Machine-learned estimates follow: all values approximate what the named method would give, and none is a calculation or measurement. Some random noise has been added.

For the interfacial dopant segregation energy of the Pt3In/silicon (001) interface with substitutional carbon (remark: an idealized interface), ML-estimated r2SCAN yields -0.58 eV.
What does ML-estimated r2SCAN give for the segregation energy (final minus initial energy as the dopant leaves the semiconductor interior for the best interface site) of interstitial zirconium at the plane of contact between YNi (relaxed from COD 2106095) and germanium (110) (remark: an idealized interface)? -2.18 eV.
Going by ML-estimated HSE06, the E_b (> 0 is attractive) for neutral defects for the complex formed by a Pt-on-B substitution and a Te-on-As substitution in cubic BAs (F-43m) should be about 0.46 eV.
Note that the ML-estimated HSE06 binding energy (positive if they attract) (between neutral defects) for a Sb atom occupying a Ga lattice site adjacent to an interstitial Al atom in zinc-blende GaAs is 0.50 eV.
Going by ML-estimated HSE06, the pair binding energy for neutral pair from neutral constituents (energy released on pairing) for substitutional yttrium complexed with substitutional silicon in germanium should be 0.46 eV.
Within ML-estimated HSE06, the association energy (neutral pair from neutral constituents, energy released on pairing) for Re_Ge-Sc_i in zinc-blende Si0.5Ge0.5 (long-range-ordered alloy) comes to 2.35 eV.
Here the minimum segregation energy (interface minus semiconductor interior, at the most favourable site) for an interface between Ir2Si and SiGe (110) containing a substitutional phosphorus atom (remark: an idealized interface) is given by ML-estimated r2SCAN as about -1.0 eV.
The ML-estimated HSE06 functional places the binding energy (> 0 is attractive) for neutral pair from neutral constituents for interstitial N next to interstitial W in CaF2 (Fm-3m) at about 9.0 eV.
